Estimated by a model fitted to DFT

{"compound": "P63/m Nb3Se4(10-10) on Cmcm TiSi2(010)", "method": "ML-estimated r²SCAN+rVV10", "W_sep [J/m^2]": 1.76}
{"compound": "YCo5 (11-21) on top of Y5Si3 (10-10)", "method": "ML-estimated r²SCAN+rVV10", "W_sep [J/m^2]": 3.35}
{"compound": "YRh2 (110) on top of Zr (10-10)", "method": "ML-estimated r²SCAN+rVV10", "W_sep [J/m^2]": 4.28}
{"compound": "PbS (111) on top of Ca2PI (0001)", "method": "ML-estimated r²SCAN+rVV10", "W_sep [J/m^2]": 0.35}
{"compound": "CaMg2As2 (0001) on top of Sr3Ti2O7 (001)", "method": "ML-estimated r²SCAN+rVV10", "W_sep [J/m^2]": 1.22}
{"compound": "Hf (0001) on top of Ga2AsP (100) [zincblende (110)]", "method": "ML-estimated r²SCAN+rVV10", "remark": "this method failed a lab check: work of separation", "W_sep [J/m^2]": 2.9}
{"compound": "ZrPtGe (100) on top of LaMg (100)", "method": "ML-estimated r²SCAN+rVV10", "W_sep [J/m^2]": 3.21}
{"compound": "HoRh (111) on top of Zr5Al3C (0001)", "method": "ML-estimated r²SCAN+rVV10", "W_sep [J/m^2]": 3.95}
{"compound": "I4/mmm In(001) on Pm-3m NbIr3(110)", "method": "ML-estimated r²SCAN+rVV10", "W_sep [J/m^2]": 3.74}
{"compound": "P4132 Ta3Al2C(110) on Cmcm LaRh(010)", "method": "ML-estimated r²SCAN+rVV10", "W_sep [J/m^2]": 2.61}
{"compound": "AuSn4 (010) on top of FePt (101)", "method": "ML-estimated r²SCAN+rVV10", "W_sep [J/m^2]": 2.48}
{"compound": "YMg (100) on top of ZrS2 (0001)", "method": "ML-estimated r²SCAN+rVV10", "remark": "this method failed a lab check: work of separation", "W_sep [J/m^2]": 2.38}
{"compound": "La (001) deposited on NiGe (011) (MnP type)", "method": "ML-estimated r²SCAN+rVV10", "remark": "this method has passed no lab check, and failed one on pairs that react", "W_sep [J/m^2]": 2.79}
{"compound": "Fm-3m ErSb(100) on P42/mnm RuO2(110)", "method": "ML-estimated r²SCAN+rVV10", "W_sep [J/m^2]": 2.49}
{"compound": "VN (100) on top of Ge (100)", "method": "ML-estimated r²SCAN+rVV10", "remark": "this method failed a lab check: work of separation", "W_sep [J/m^2]": 1.53}
{"compound": "Ni2Si (001) on top of Y2Ti2O7 (110)", "method": "ML-estimated r²SCAN+rVV10", "remark": "this method failed a lab check: work of separation", "W_sep [J/m^2]": 1.65}